Rough figures, taken from calculations and perturbed at random.

Going by approximate hybrid DFT (HSE06), the pair binding energy for Fermi level at the host's own trapped hole's level (energy cost of separating the pair) for a vacancy of O next to interstitial H in HfO2 (Pca21) should be about -0.12 eV.
The energy to transfer the dopant from the GaN interior to the interface that approximate hybrid DFT (HSE06) assigns to Mg_Al or Mg_Ga at the AlN/GaN(0001) interface (sheet concentration of 2.85×10¹⁴ atoms/cm²) is -0.06 eV.
Going by approximate hybrid DFT (HSE06), the E_rel of the interface interstitial vs. the main interface site for H as an interstitial at the interface of In0.5Ga0.5P on GaAs(001) (1.56×10¹⁴ per cm²) should be 0.04 eV.
Turning to Ni(001) bonded to monoclinic tungsten trioxide-type WO3(−101) (remark: this method failed a lab check: a work of adhesion's change between two substrates), the approximate r2SCAN+rVV10 work of separation W_sep amounts to 1.18 J m⁻².
For a vertical Ca(OH)2/Mo0.25W0.75Te2 heterostructure of monolayers, the ΔEc (top layer relative to the bottom layer) at the approximate r2SCAN+rVV10 with HSE06 band edges level of theory is 2.8 eV.
The approximate r2SCAN with hybrid band edges value of the electron barrier height for the 1L-MoSe2–a-Si0.6Ge0.4O2 interface (remark: a learned potential made the glass; this method failed its lab check) is about 2.1 eV.
Turning to the In–B complex (In_Ga–B_Ga) in wurtzite gallium nitride, the approximate DFT (r2SCAN) trap level Et − Ev (+1/0) amounts to about -0.54 eV.
Based on approximate hybrid DFT (HSE06), the trap depth Ec − Et (0/-1) for N at the S position in 2H-tungsten disulfide is estimated at 1.44 eV.
For reference, the approximate DFT (r2SCAN) work of adhesion Wad for rigid separation for crystalline NbAlC2 deposited on a-Al2O3, with 4.5 O/nm² at the interface (remark: a learned potential made the glass) is 2.04 J m⁻².
If you need the energy to transfer the dopant from the InP interior to the interface for N_As or N_P at the In0.5Al0.5As/InP(001) interface (sheet concentration of 0.72×10¹⁴ atoms/cm²), approximate DFT (r2SCAN) gives about -0.37 eV.
Approximate DFT (r2SCAN) trap level Et − Ev (-2/-4) for the Ge–Ge complex (Ge_Si–Ge_Si) in β-silicon nitride (remark: Ge_Si–Ge_Si(-4) has rearranged away from the named sites; Ge_Si–Ge_Si(-4) may not be converged; some electrons of Ge_Si–Ge_Si(-4) may be the host's own): 4.39 eV.
Our approximate DFT (r2SCAN) estimate of the energy of the impurity replacing Si in the third atomic layer of Si0.75Ge0.25 with respect to the main interface site for N in place of Ge or Si at the interface of Si on Si0.75Ge0.25(001) (1.66×10¹⁴ per cm²) (remark: another sort of site lies lower; the alloy is an ordered stand-in; a nearly equal site gives another shift) is about 0.04 eV.
This section concerns Ir(001) bonded to HfO2(100) (polar orthorhombic hafnia type) (remark: this method failed a lab check: a work of adhesion's change between two substrates), whose work of separation W_sep in approximate r2SCAN+rVV10 is 2.01 J m⁻².
The approximate HSE06 + spin-orbit coupling number for the segregation energy relative to the bulk of S in a void of the film (site 3, with 2 Ti, 2 Ge and 2 Si as neighbours) at a contact of amorphous Ti0.50(Si,Ge)0.50 on Si0.5Ge0.5, sample 17 is -2.64 eV.
